crystal & functional & remark & material density [g/cm^3] \\
\hline
amorphous Pt90Si10 oxide & ML-r2SCAN+rVV10 & a learned potential made the glass & 7.44 \\
glassy Si0.67Ba0.33O0.75N0.613 & ML-r2SCAN+rVV10 & a learned potential made the glass & 3.91 \\